Neither calculated nor measured, every value below is a machine-learned model's estimate of what the named method would find. Some random noise has been added.

According to ML-predicted r2SCAN, the interface segregation energy (referenced to the dopant inside the semiconductor, negative if the best interface site attracts it) for the LaZn5/Ge(001) interface with the P-on-Ge substitution (remark: an idealized interface) equals about -1.7 eV.
Method: ML-predicted r2SCAN; property: segregation energy per atom (most stable interface position minus a position inside the semiconductor); structure: substitutional B at the interface of Mg (hcp) on Ge(001) (remark: an idealized interface); value: about -0.2 eV.
Going by ML-predicted HSE06, the neutral-pair binding energy (positive when the pair is more stable than its separate neutral parts) for C on the Ge sublattice directly beside the Zn_Ge substitutional defect in Ge (Fd-3m) should be about 0.4 eV.
Question: For an interstitial S atom at an interface site in the amorphous Y0.9Hf0.1O1.55/SiGe3(001) stack (remark: an idealized interface; a learned potential made the glass), what is the segregation energy (energy change on moving the dopant from inside the semiconductor to its most stable interface site) in ML-predicted r2SCAN? Answer: -0.7 eV.
The table lists the ML-predicted HSE06 defect-pair binding energy for the first-neighbour pair formed by a vacancy on the O sublattice and one Pd atom in an interstitial position in cuprite Cu2O (remark: all defects neutral) as 1.8 eV.
